Machine-learning estimates, not calculations

When CaAg (001) grown on SrTl (111) is calculated with ML-estimated r²SCAN+rVV10, the separation work is 1.33 J m-2.

We ran ML-estimated r²SCAN+rVV10 on TmIn3 (100) grown on ZrSiS (001) and found that its separation work is 1.13 J m-2.

When Sn (100) grown on TmMg (110) is calculated with ML-estimated r²SCAN+rVV10, the separation work is 2.24 J m-2.

We ran ML-estimated r²SCAN+rVV10 on NaLuS2 (0001) grown on NaHoS2 (0001) and found that its separation work is 1.44 J m-2.

When Fm-3m Pd(100) on I41md TaAs(101) is calculated with ML-estimated r²SCAN+rVV10, the separation work is 3.87 J m-2.

We ran ML-estimated r²SCAN+rVV10 on Ag (100) grown on hexagonal La (0001) and found that its separation work is 2.08 J m-2.

We ran ML-estimated r²SCAN+rVV10 on Fe3Al (110) grown on K2SiF6 (110) (remark: this method failed a lab check: work of separation) and found that its separation work is 0.45 J m-2.

We ran ML-estimated r²SCAN+rVV10 on P4/mmm CoPt(100) on C2/m Pt3Si(10-1) and found that its separation work is 3.69 J m-2.

We ran ML-estimated r²SCAN+rVV10 on Nb3Sn (100) grown on NiS (11-20) and found that its separation work is 3.53 J m-2.

When Pt2Ge3 (100) grown on Ti3InN (100) is calculated with ML-estimated r²SCAN+rVV10, the separation work is 3.35 J m-2.

When ScNiSb (100) grown on PbClF (001) is calculated with ML-estimated r²SCAN+rVV10, the separation work is 1.12 J m-2.

We ran ML-estimated r²SCAN+rVV10 on the CuZn (110)–ZnO (11−20) (wurtzite type) interface (remark: this method failed a lab check: a work of adhesion's change between two substrates) and found that its ideal work of separation (W_sep) is 1.26 J m-2.

When Fd-3m PrPt2(111) on P42/mnm SnO2(101) is calculated with ML-estimated r²SCAN+rVV10 (remark: this method failed a lab check: work of separation), the separation work is 3.67 J m-2.

When TaB2 (10-12) grown on SnF3 (100) is calculated with ML-estimated r²SCAN+rVV10 (remark: this method failed a lab check: work of separation), the separation work is 2.63 J m-2.

When W2B (101) grown on CuPN2 (101) is calculated with ML-estimated r²SCAN+rVV10 (remark: this method failed a lab check: work of separation), the separation work is 4.02 J m-2.

When NdGaO3 (001) grown on Ga2Te5 (101) is calculated with ML-estimated r²SCAN+rVV10, the separation work is 0.97 J m-2.

When Fm-3m NdTe(100) on P63/mmc Ti2GaN(10-11) is calculated with ML-estimated r²SCAN+rVV10, the separation work is 1.49 J m-2.

When Pnma GdGaO3(001) on Pm-3m SrTiO3(110) is calculated with ML-estimated r²SCAN+rVV10, the separation work is 3.13 J m-2.

We ran ML-estimated r²SCAN+rVV10 on V2AlC (10-10) grown on ZrGe (010) and found that its separation work is 2.26 J m-2.

We ran ML-estimated r²SCAN+rVV10 on Pm-3m CsCl(110) on Pnma Sb2Se3(100) and found that its separation work is 0.23 J m-2.

When Sb2Te2Se (0001) grown on RbSmO2 (0001) is calculated with ML-estimated r²SCAN+rVV10, the separation work is 0.31 J m-2.

We ran ML-estimated r²SCAN+rVV10 on LuMg (100) grown on SrAl4O7 (110) (remark: this method failed a lab check: work of separation) and found that its separation work is 2.47 J m-2.

We ran ML-estimated r²SCAN+rVV10 on Mo (110) grown on Cu2HgSiTe4 (001) (remark: this method failed a lab check: work of separation) and found that its separation work is 2.54 J m-2.

When NaO (10-10) grown on Zn2SnO4 (010) [spinel (110)] is calculated with ML-estimated r²SCAN+rVV10, the separation work is 1.8 J m-2.

When Fm-3m Co2FeAl(110) on Fd-3m SrPd2(110) is calculated with ML-estimated r²SCAN+rVV10, the separation work is 2.87 J m-2.

We ran ML-estimated r²SCAN+rVV10 on SrHg (100) grown on Si (100) (remark: this method failed a lab check: work of separation) and found that its separation work is 3.02 J m-2.

We ran ML-estimated r²SCAN+rVV10 on P4132 Nb3Al2C(110) on P6/mmm YGa2(11-20) and found that its separation work is 2.84 J m-2.

We ran ML-estimated r²SCAN+rVV10 on the Ba (110)–NiGe (111) (MnP type) interface (remark: this method has passed no lab check, and failed one on pairs that react) and found that its ideal work of separation (W_sep) is 2.02 J m-2.

We ran ML-estimated r²SCAN+rVV10 on ZrIr3 (100) grown on AlP (100) (remark: this method failed a lab check: work of separation) and found that its separation work is 4.45 J m-2.

When SrNb4O6 (001) grown on Zr3O (0001) is calculated with ML-estimated r²SCAN+rVV10, the separation work is 2.41 J m-2.

We ran ML-estimated r²SCAN+rVV10 on SnSe (100) (Pnma) grown on Ca2Nb2O7 (110) and found that its separation work is 0.33 J m-2.

When I4/mmm In(101) on R-3 In6WO12(0001) is calculated with ML-estimated r²SCAN+rVV10 (remark: this method failed a lab check: work of separation), the separation work is 0.78 J m-2.